Predictions of a model fitted to DFT for known or invented materials (not calculations)

Formula, Space group, Case, Functional, Remark, Result
FeCo3B4, Pmc21, -, ML-r²SCAN, -, vibrational free energy (1000 K) -164 meV/atom
MnHf2Te6, P-3m1, -, ML-r²SCAN+rVV10, -, rms Fermi velocity 4.54 ×10⁵ m/s
La5Sc2Si5, R3, -, ML-r²SCAN, -, Young's modulus 80 GPa
La4PtAu, P4/mcc, -, ML-r²SCAN, -, Poisson ratio 0.389
trigonal Si3N4 (10-10)/monoclinic TaON (100) interface, -, -, ML-r²SCAN+rVV10 with HSE06 band edges, -, conduction offset (film less substrate) 3.99 eV
ordered CaZr0.6Ti0.4Se3, Pnma, -, ML-HSE06, -, net magnetic moment 0.000 μB/atom
Ba2Ti10Cu2Sn4GeSb3, Fddd, -, ML-r²SCAN, -, reflectance (650 nm) 47.9 %
Ca3MgCuSe2O6, Amm2, -, ML-r²SCAN, -, elastic constant (C33) 132 GPa
Li2InGaTe4, I-4, -, ML-r²SCAN+rVV10, -, mean phonon frequency 157 cm-1
Tl2PbMnS4, P1, T = 300 K, ML-r²SCAN+rVV10, -, isochoric heat capacity 1.46 MJ/(m³ K)
Na3Rb3CaBr8, R-3m, -, ML-r²SCAN+rVV10, -, hole mass (in the ab plane) 3.7 m_e
Na2Si2O5, P-62m, at 300 K, ML-r²SCAN+rVV10, -, median speed (heat carriers) 3.42 km/s
Ba2Pt2InSn3, Cm, -, ML-r²SCAN, -, elastic constant (C66) 21.3 GPa
Cu4Pd2La, Cmmm, -, ML-r²SCAN, -, mean interband ε2 from 800 to 2500 nm 39.7
cubic Bi2Ru2O7 (110)/cubic AlSb (110) contact, -, -, ML-r²SCAN+rVV10 with HSE06 band edges, this method failed a lab check, hole barrier 0.46 eV
Sr16Ag10Pd3Pt2O, P6/mmm, -, ML-r²SCAN, -, Poisson ratio 0.297